A fitted model's guesses for real and hypothetical materials (not simulated directly):

Calculations on C15H9F9Ca (P-1) with ML-r²SCAN+rVV10 yield a bandgap calculated with spin–orbit coupling (SOC) of 3.59 eV.

Calculations on Mg2Zr12Al15Ga2Ag4S3 (P-3m1) with ML-r²SCAN yield a bandgap calculated with spin–orbit coupling (SOC) of 0.00 eV.